MnZn$_{3}$Ni$_{4}$Ge$_{4}$ in P31m by ML-r²SCAN → magnetisation μ$_{0M}$ 0.007 T
CoNbO$_{4}$ in Pnc2 by ML-r2SCAN+U shifted to the HSE06 gap → V-number 15.4
SrIr$_{2}$Ga$_{2}$ in I4/mmm by ML-r²SCAN → N(E$_{F}$) 0.251 per eV per atom
Ba4In6O12Se in I-43m by ML-r²SCAN → largest frequency gap in the phonon band structure 108 cm⁻¹
Sr$_{4}$Si$_{3}$Pt$_{2}$ in C2/m by ML-r²SCAN → A$_{U}$ 0.58
Ag$_{2}$CaNb$_{2}$O$_{7}$ in I4/mmm by ML-r2SCAN shifted to the HSE06 gap → birefringence at 589 nm 0.049
MnPtN in Pnma by ML-r²SCAN → maximum local moment m$_{max}$ 3.26 Bohr magnetons
Ru$_{3}$N$_{5}$ in P4/mmm by ML-r²SCAN → predicted E$_{gap}$ with SO coupling 0.00 eV
Mn$_{2}$PdRhSn$_{2}$ in P$\bar{4}$m2 by ML-r²SCAN → magnetisation μ$_{0M}$ 0.847 T
B20H14ClRuO4 in P-1 by ML-r2SCAN with spin–orbit coupling → r2SCAN band gap with spin-orbit coupling 1.34 eV
Ba3Sr12B4Au6O30 in I4/mmm by ML-r²SCAN → m*$_{pol}$ (electron) 1.70 m₀
La3TaGe4 in Pmn21 by ML-r²SCAN → figure of merit ρλ along the optimal transport axis 31.1 ×10⁻¹⁶ Ω m²